Compound, Symmetry, Functional, Elastic constant (C13) [GPa]
Sr₂FeAl₃O₈, "R3̄m, rhombohedral", ML-r²SCAN+U, 66
Y₅Mo₂Ba₁₂, "Pmn2₁, orthorhombic", ML-r²SCAN+U, 7
MnZn2As3, Cmmm, ML-r²SCAN, 48
HfSc₆Al₂Ir₃, "P4₂/mcm, tetragonal", ML-r²SCAN, 91
CuFeGeSe₄, "I4̄, tetragonal", ML-r²SCAN+rVV10 and r²SCAN, 35
BaYAg4, P6/mmm, ML-r²SCAN, 28
La₄BiSbAs₂, "P2/m, monoclinic", ML-r²SCAN+rVV10, 46
Sr3Hf4MgZn11Fe, Amm2, ML-r²SCAN, 41
Te₂HI₂BrO₂, "Pmma, orthorhombic", ML-r²SCAN+rVV10, 13
La4Ga2Co9Ru2Pt6, P1, ML-r²SCAN, 104
Sb₈InS₄, "I4/m, tetragonal", ML-r²SCAN+rVV10, 21
Ba₃Te₄O₁₁, "P1̄, triclinic", ML-r²SCAN, 22
Y₃Mg₃CuIrZn, "P6̄, hexagonal", ML-r²SCAN, 62
Tl₂Rh₂USe₆, "C2/m, monoclinic", ML-r²SCAN+rVV10, 27
HfFe₂CoGe, "Fmmm, orthorhombic", ML-r²SCAN, 103
C10H15LiO2Se, P-1, ML-r²SCAN+rVV10, 6
Pd₂TiIn, "P4/mmm, tetragonal", ML-r²SCAN, 125
Cu₃CoO₆, "Cmmm, orthorhombic", ML-r²SCAN+U, 124
Sm₃Ge₃Bi₉Se₂₄Br, "Cmmm, orthorhombic", ML-r²SCAN+rVV10, 30
Pr₂ZrTi₂Ni₄Ge₅, "C2, monoclinic", ML-r²SCAN, 73
Cs₃In₈SbP₂₂, "P3m1, trigonal", ML-r²SCAN, 18
Cs₄Sn₂As₃PbSe₁₂, "P3̄, trigonal", ML-r²SCAN+rVV10, 15
Au6In2Sn, I4/mmm, ML-r²SCAN, 85
Ga₂IF₉, "Cc, monoclinic", ML-r²SCAN+rVV10, 24
Ni₃Pt₂Ga₂, "R3m, rhombohedral", ML-r²SCAN, 127
Mg4In3Bi, Pmma, ML-r²SCAN, 37
La₃Ru₄P₄, "Immm, orthorhombic", ML-r²SCAN, 98
Zr₅In₂C₃, "R3̄m, rhombohedral", ML-r²SCAN, 66
V16C2Se2N5, C2/m, ML-r²SCAN, 141
Y2MoO6, P42/mnm, ML-r²SCAN, 120
Zn₄PtTe₃, "Cmmm, orthorhombic", ML-r²SCAN+rVV10, 42
U₄NiB₁₀Mo, "Cmm2, orthorhombic", ML-r²SCAN, 105